Estimates, from a fitted model

# ML-estimated highest phonon frequency [cm⁻¹]; ML-estimated formation energy [eV per atom]; ML-estimated hardness [gigapascals]
potassium hexachlorotungstate(IV): 352 -1.63 1.14
RuS₀.₄₈Se₁.₄₄: 359 -0.59 12.3
CoC₁₂: 1550 0.20 32.3
LuSi₂Al₂: 407 -0.41 5.1
SrH₂O₂: 3942 -2.01 2.54
K₃Ta₀.₃Nb₂.₇Ge₂O₁₃: 976 -2.53 5.7
ZnNa₆I₈: 172 -1.33 0.401
Fe6SbIrO13: 750 -1.58 10.4
TaNS: 687 -1.15 9.0
CoC₂S₂O₆F₆: 1664 -1.53 2.40
CuYFe₂O₄: 673 -2.08 5.6
RhTe₃: 215 -0.37 3.38
TaF₃.₇₅I₁.₂₅: 686 -2.59 2.18
CsClO₂: 891 -0.85 0.87
IrInO₄: 730 -1.23 11.4
FeNaPHO₅: 2181 -2.06 4.95